Surrogate-model predictions

| compound | symmetry | case | method | result |
|---|---|---|---|---|
| α-aluminum(III) oxide | - | defect pair of a Sn substitutional on Al and a C substitutional on O (Sn_Al–C_O) | surrogate HSE06 | binding energy (positive if they attract) (C_O(+2) + Sn_Al(+1) → C_O–Sn_Al(+3)) 0.12 eV |
| monoclinic HfO2 | P21/c | C on O's site next to interstitial Fe | surrogate HSE06 | binding energy (positive if they attract) (C_O(-1) + Fe_i(+1) → C_O–Fe_i(0)) 2.07 eV |
| diamond cubic elemental silicon | - | defect pair of a substitutional Te dopant and a substitutional O dopant (Te_Si–O_Si) | ML-HSE06 | binding energy (positive if they attract) (O_Si(0) + Te_Si(0) → O_Si–Te_Si(0)) 2.56 eV |
| diamond (carbon) | - | defect pair of a substitutional F dopant and a substitutional B dopant (F_C–B_C) | ML-HSE06 | binding energy (positive if they attract) (B_C(-1) + F_C(-1) → B_C–F_C(-2)) 0.74 eV |
| diamond-cubic germanium | Fd3̄m | defect pair of Na in an interstitial position and a substitutional Zn dopant (Naᵢ–Zn_Ge) | estimated HSE06 | binding energy (positive if they attract) (between neutral defects) 1.46 eV |
| rock-salt magnesium monoxide | - | defect pair of a Mg-site vacancy and a C substitutional on O (V_Mg–C_O) | ML-predicted HSE06 | binding energy (positive if they attract) (C_O(+4) + v_Mg(-2) → C_O–v_Mg(+2)) 5.25 eV |
| zinc telluride | F4̄3m | defect pair of a Fe substitutional on Zn and a Cu substitutional on Zn (Fe_Zn–Cu_Zn) | ML-HSE06 | binding energy (positive if they attract) (Cu_Zn(-1) + Fe_Zn(0) → Cu_Zn–Fe_Zn(-1)) 0.04 eV |
| 4H-carborundum | - | defect pair of O in an interstitial position and Cl in an interstitial position (Oᵢ–Clᵢ) | ML-HSE06 | binding energy (positive if they attract) (Cl_i(-1) + O_i(0) → Cl_i–O_i(-1)) 1.75 eV |
| wurtzite aluminium nitride | P6₃mc | defect pair of an Al-site vacancy and a Ta substitutional on Al (V_Al–Ta_Al) | ML-predicted HSE06 | binding energy (positive if they attract) (between neutral defects) 6.37 eV |
| m-zirconium(IV) oxide | - | defect pair of a Zr-site vacancy and a Ca substitutional on Zr (V_Zr–Ca_Zr) | ML-predicted HSE06 | binding energy (positive if they attract) (between neutral defects) 1.23 eV |
| wurtzite zinc monoxide | P6₃mc | defect pair of a S substitutional on O and a Ga substitutional on O (S_O–Ga_O) | ML-predicted HSE06 | binding energy (positive if they attract) (Ga_O(-1) + S_O(0) → Ga_O–S_O(-1)) 0.33 eV |
| zinc-blende ZnSe | - | defect pair of Na in an interstitial position and a Ge substitutional on Zn (Naᵢ–Ge_Zn) | estimated HSE06 | binding energy (positive if they attract) (Fermi level at mid-gap) -0.22 eV |
| zinc-blende gallium monoarsenide | F4̄3m | defect pair of a Si substitutional on As and a C substitutional on Ga (Si_As–C_Ga) | ML-HSE06 | binding energy (positive if they attract) (Fermi level at the conduction band's bottom) 0.81 eV |
| hafnium zirconate | Pc | defect pair of a Mn substitutional on Hf and a Lu substitutional on Hf (Mn_Hf–Lu_Hf), an ordered alloy | ML-estimated HSE06 | binding energy (positive if they attract) (Fermi level at the conduction band's bottom) -0.41 eV |
| 2H-moly disulfide | P6₃/mmc | defect pair of H in an interstitial position and a Si substitutional on S (Hᵢ–Si_S) | surrogate HSE06 | binding energy (positive if they attract) (Si_S(0) + H_i(+1) → Si_S–H_i(+1)) 0.8 eV |
| h-boron nitride | P6₃/mmc | defect pair of a Mo substitutional on B and a Ge substitutional on B (Mo_B–Ge_B) | estimated HSE06 | binding energy (positive if they attract) (between neutral defects) 1.6 eV |